# ML estimates for possibly hypothetical materials

NiAs2O6 [P-31m] by ML-DFT-r2SCAN → lattice contribution to the thermal conductivity at room temperature (directional average, single isotope per element, r2SCAN + BTE) 22.5 W m⁻¹ K⁻¹